These calculated values have been blurred a little, so none is exact

Within approximate r2SCAN, interstitial He diffusion in Al in Fm-3m (fcc) is found to have a kinetic barrier to long-range diffusion (in all three dimensions) of 0.35 eV.
The Mg_Si-H_i complex in α-quartz SiO2 in P3221 was studied in approximate HSE06 (remark: the host may rearrange around Mg_Si(0)), where its binding energy (positive if they attract) (between neutral defects) equals 5.83 eV.
The Mg_Zr-Sr_Zr pair in monoclinic ZrO2 was studied in approximate HSE06 (remark: the host may rearrange around Mg_Zr–Sr_Zr(0); the host may rearrange around Sr_Zr(0)), where its binding energy with pair and constituents neutral equals 0.77 eV.
A vacancy on the Al sublattice adjacent to the Ga_Al substitutional defect in wurtzite AlN was studied in approximate HSE06 (remark: Ga_Al–v_Al can rearrange into a lower defect; v_Al can rearrange into a lower defect), where its binding energy with the Fermi level at mid-gap equals -0.25 eV.
Within approximate HSE06, C substituting for N as a nearest neighbour of one P atom in place of a host Si atom in β-Si3N4 in P63/m is found to have a binding energy (positive if they attract) (C_N(0) + P_Si(+1) → C_N–P_Si(+1)) of 0.28 eV.
The Ti_Hf-Y_Hf complex in hafnon, HfSiO4 was studied in approximate HSE06, where its ε(-1/-2) − E_V equals 4.27 eV.
Within approximate HSE06, a nearest-neighbor pair of a Sc_Hf substitution and N substituting for O in monoclinic HfO2 is found to have a +1/-2 charge-state transition energy above the VBM of 2.2 eV.
Within approximate r2SCAN, Sb atom at an interstitial site in charge state -1 in orthorhombic YF3 (remark: The r2SCAN search in 64 sites also met a path whose top is at only about 0.5 eV; The lowest form's or the saddle's largest moves, in the smaller cell and then in HSE06, add up to over 0.8 Å, so HSE06's value is less sure) is found to have a migration barrier (within the (0 1 0) plane) of 0.25 eV.
A vacancy left by a missing P atom immediately neighbouring the N_P substitutional defect in ZB InP was studied in approximate HSE06, where its binding energy of the neutral pair equals 0.17 eV.
Within approximate HSE06, phosphorus substituting for germanium paired with a germanium vacancy in alpha-quartz GeO2 (remark: the host may rearrange around P_Ge–v_Ge(+1); the host may rearrange around P_Ge–v_Ge(0); P_Ge–v_Ge can rearrange into a lower defect) is found to have an energy of the +1/0 transition below the conduction band bottom of 2.77 eV.
Within approximate HSE06, a Mg_Ga substitution paired with magnesium substituting for gallium in wurtzite GaN is found to have a reaction energy gain for Mg_Ga(-1) + Mg_Ga(0) → Mg_Ga–Mg_Ga(-1) of 0.02 eV.
Within approximate HSE06, migration of interstitial Co in InGaZnO4 in P2/m (ordered crystalline, charge +2, unpaired electrons: 3) is found to have a rate-limiting migration barrier (along [0 1 0]) of 0.46 eV.